Estimates, from a fitted model

# ML-estimated lattice thermal conductivity [W m⁻¹ K⁻¹]; ML-estimated Debye characteristic temperature [kelvin]
Sn2TeSe: 0.9 181
N2MnSn: 15 476
Li2In2GeO6: 5.9 435
SnCrLu (No. 216): 5.1 239
TlPtDy: 2.6 182
Bi18Cd4Ba21: 0.71 139
GeFe3InTe7: 1.4 178
Ba0.92Fe3.84Ru0.16Sb12.04 (No. 204): 1.8 290